Estimates, from a fitted model

In contrast, Zn0.4Mg0.6Se has an ML-estimated band-gap energy of 3.67 eV.
At 300 K, HoCdAsO has an ML-estimated band gap of 2.00 eV.
The accepted ML-estimated highest Γ-point phonon frequency of Cs2NiC2 is 217 meV.
Recall that the ML-estimated c-axis lattice constant of Gd0.72Tb0.18Ru6O6 (No. 191) is 0.68 nm.
Moreover, Cs2NaGd0.01Tm0.99Cl6 has an ML-estimated bandgap of 6.66 eV.
Keep in mind that the ML-estimated band-gap energy of Na0.2Cs0.8Ca2Nb3O10 is 3.3 electron volts.
By comparison, the ML-estimated enthalpy of formation of Cs2NaNdI6 is -1.72 eV/atom.
BaMgAsCl is known to have a room-temperature ML-estimated bulk modulus B of 37.7 GPa.
Quick answer: ZnH2 (zinc dihydride) has a room-temperature ML-estimated point of fusion of 370 K.
Nominal ML-estimated thermal conductivity λ of Zn0.44Mg0.56Se (P63mc): 4.14 W/(m K)
# ML-estimated fundamental gap of Rb3Dy3SiS8: 1.8 electron volts
BaC8N6 (room temperature) — ML-estimated fundamental gap: 5.09 eV
If I recall correctly, Yb0.4Ba3.6As2.6 has an ML-estimated band gap of 1.18 eV.
Sample: Si0.09Ge0.91. Known ML-estimated band-gap energy: 0.66 electronvolts.
Actually the ML-estimated refractive index of YbP2ScO8 is 1.8.
Moreover, SI has an ML-estimated formation enthalpy of 0.01 eV per atom.